a-In2O3–ZnO–Ga2O3–SnO2 (39.1 mol% In2O3, 33.1 mol% ZnO, 11.3 mol% Ga2O3, 16.5 mol% SnO2) was studied in ML-r²SCAN+rVV10 (remark: a learned potential made the glass), where its formation energy equals -1.77 eV/atom.
amorphous Si77Sr13B10 oxynitride with 23% N was studied in ML-r²SCAN+rVV10 (remark: a learned potential made the glass), where its formation energy equals -2.49 eV/atom.
Within ML-DFT (r2SCAN), amorphous Fe57Si19B24 (remark: a learned potential made the glass) is found to have a formation energy of -0.05 eV/atom.
a-Hf15P7Te31Se47 (at.%) was studied in ML-r²SCAN+rVV10 (remark: a learned potential made the glass), where its formation energy equals -0.38 eV/atom.
a-C63H27Si10 (2.476 g/cc) was studied in ML-r²SCAN+rVV10 (remark: a learned potential made the glass), where its formation energy equals 0.34 eV/atom.
a-HfO2–TiO2–MgO (48 mol% HfO2, 45 mol% TiO2, 7 mol% MgO) was studied in ML-r²SCAN+rVV10 (remark: a learned potential made the glass), where its formation energy equals -3.50 eV/atom.
Within ML-r²SCAN+rVV10, a-Ta2O5–Lu2O3–HfO2 (62.2 mol% Ta2O5, 18 mol% Lu2O3, 19.8 mol% HfO2) (remark: a learned potential made the glass) is found to have a formation energy of -3.24 eV/atom.
Within ML-r²SCAN+rVV10, a-Ta2O5–ZrO2–Al2O3–SiO2 (42.3 mol% Ta2O5, 38.5 mol% ZrO2, 11.5 mol% Al2O3, 7.7 mol% SiO2) (remark: a learned potential made the glass) is found to have a formation energy of -3.19 eV/atom.